Surrogate-model predictions for real and hypothetical materials (not first-principles results)

With ML-r2SCAN+rVV10, we obtain for monolayer MoTe2 on Cu3Au(111) a work of separation without relaxation of 0.89 J m⁻².